A fitted model's guesses for known or invented materials.

Compound & Symmetry & Case & Theory & Result \\
\hline
Nb2Zr4O9 & P-3c1 & (10-11) surface & an ML model of the study of adsorption in HSE06+D4 (starting from r2SCAN+rVV10's structures) & adsorption energy ΔE_H calculated with HSE06+D4 -0.90 eV \\
tetragonal ZnGeP$_{2}$ (110) & No. 122 & - & ML-BEEF-vdW, on RPBE's structures & E$_{ads}$(H) from BEEF-vdW -0.20 eV \\
Ta2Zn3 & P4/nmm & (110) surface & ML-RPBE & ΔE$_{ads}$(CO) at the RPBE level -2.16 eV \\
cubic CoIr$_{3}$ (111) & No. 221 & - & ML-RPBE & E$_{ads}$(S) from RPBE -1.80 eV \\